1. interface of Ge₁₋ₓSnₓ (x = 0.125) with In₀.₄₃₇₅Al₀.₅Ga₀.₀₆₂₅P, (110) orientation, at the in-plane lattice constant of Ge: ML-HSE06 + SOC (remark: this method failed a lab check) hole barrier from the first layer into the second 1.60 eV
2. Rb2Pd3Se4 (Fddd), I on Se's site: ML-HSE06 (remark: further charges may be stable) transition level above valence band (0/-1) 1.56 eV
3. ZnGa₂SnAs₄ (P321): ML-G0W0 with spin-orbit coupling estimated band gap 0.68 eV
4. amorphous Ge39Ga21Pb40: ML-r²SCAN+rVV10 (remark: a learned potential made the glass) density 7.21 g/cm³
5. K₂TlBi₂F₁₀ (201) (P4/m): ML-r²SCAN surface energy 0.30 J/m²
6. amorphous Ge51Ga9As17Se23: ML-r²SCAN with HSE06's shift (remark: a learned potential made the glass; this method failed a lab check) estimated Tauc gap 0.59 eV
7. CaAu(SeO₃)₂ (C2/c): ML-HSE06 electronic permittivity 3.66
8. Ni₂Pd₃ (001) (P4/nmm): ML-PBEsol surface energy 1.79 J/m²
9. Sr₂BiGeAu₅ (Cmc2₁): ML-r²SCAN+rVV10 formation energy -0.53 eV per atom
10. SrNiF₄ (Pnma): ML-HSE06 estimated band gap 6.26 eV
11. Pu₄Sn₃ (I-43d): ML-r²SCAN shear modulus 29.8 GPa
12. Ti₂NbCu₃Rh₃ (I4₁/amd): ML-r²SCAN formation energy -0.46 eV per atom
13. MgMn3HfO8 (Cm): ML-r²SCAN+U hole mass 3.7 m_e
14. Sr₂Y₂O₅ (P2₁/c), temp. 300 K: ML-r²SCAN isotopically pure lattice thermal conductivity 3.3 W/(m K)
15. Li₆Hg₄B₄Se₁₀S (Pc): ML-HSE06 static dielectric constant 12.0
16. AgAl10MoTe8Se4 (P3m1), (10-12) surface: ML-r²SCAN surface energy 0.40 J/m²
17. Ru₂NbO₂N₃ (Cmcm): ML-HSE06 estimated band gap 0.12 eV
18. GaS (P-6m2), sulfur-site nitrogen: ML-r²SCAN+rVV10 with HSE06 band edges (remark: further charges may be stable) transition level above valence band (0/-1) 0.57 eV
19. interface of AlAs₁₋ₓPₓ (x = 0.4375) with GaAs₁₋ₓPₓ (x = 0.75), (001) orientation, at the in-plane lattice constant of GaAs: ML-HSE06 + SOC (remark: this method failed a lab check) electron barrier from the first layer into the second 0.24 eV
20. Ni solute in Rh at 400 K: ML-r²SCAN free energy of segregation to grain boundaries -0.20 eV
21. Li₃CuTe₂ (P-4m2): ML-r²SCAN electronic permittivity by r2SCAN 6.30
22. Y₂RuO₅(O₂) (P-1): ML-r²SCAN electronic permittivity 6.84
23. Ba₃SrSc₂Ta₂O₁₂ (P2₁/m): ML-r²SCAN bulk modulus 163 GPa
24. GdSi2 on GaP(001): ML-r²SCAN with HSE06 band edges (remark: this method failed a lab check; 4f levels left out) electron barrier 1.13 eV